Surrogate-model predictions

Formula; Functional; Remark; Ideal work of separation [J/m^2]
SmRh(100) (Pm-3m) deposited on ScBO3(10-14) (R-3c); surrogate r2SCAN+rVV10; this method failed a lab check: work of separation; 1.42
Pm-3m ZrRu(110) on R-3m PdCoO2(0001); surrogate r2SCAN+rVV10; -; 5.28
P6/mmm TiB2(0001) on P63mc BeO(0001)A; surrogate r2SCAN+rVV10; this method failed a lab check: work of separation; 3.38
WN(10-10) (P-6m2) deposited on NbIr3(110) (Pm-3m); surrogate r2SCAN+rVV10; -; 3.17